Properties predicted by machine learning (not calculations):

## amorphous La2O3-doped Al2O3 (17 mol% La2O3)
ML-r2SCAN with HSE06's shift results
remark: a learned potential made the glass; this method failed a lab check
estimated Tauc optical gap: 6.25 eV

## amorphous Ge59Se30Sb11
ML-r2SCAN with HSE06's shift results
remark: a learned potential made the glass; this method failed a lab check
estimated Tauc optical gap: 0.44 eV

## amorphous Sb51Te37Si6Ge6
ML-r2SCAN with HSE06's shift results
remark: a learned potential made the glass; this method failed a lab check
estimated Tauc optical gap: 0.41 eV

## amorphous Al2O3/ZrO2-doped HfO2 (9.3 mol% Al2O3 and 7.7 mol% ZrO2)
ML-r2SCAN with HSE06's shift results
remark: a learned potential made the glass; this method failed a lab check
estimated Tauc optical gap: 5.47 eV

## amorphous Sb73Te17Ge10
ML-r2SCAN with HSE06's shift results
remark: a learned potential made the glass; this method failed a lab check
estimated Tauc optical gap: 0.27 eV

## amorphous Sn44S44Si12 oxide
ML-r2SCAN with HSE06's shift results
remark: a learned potential made the glass; this method failed a lab check
estimated Tauc optical gap: 3.97 eV

## amorphous MgO-B2O3-ZrO2 (molar ratio 61.9:29:9)
ML-r2SCAN with HSE06's shift results
remark: a learned potential made the glass; this method failed a lab check
estimated Tauc optical gap: 5.89 eV

## amorphous SiO2-Y2O3-P2O5 (molar ratio 78.8:12.1:9.1)
ML-r2SCAN with HSE06's shift results
remark: a learned potential made the glass; this method failed a lab check
estimated Tauc optical gap: 6.84 eV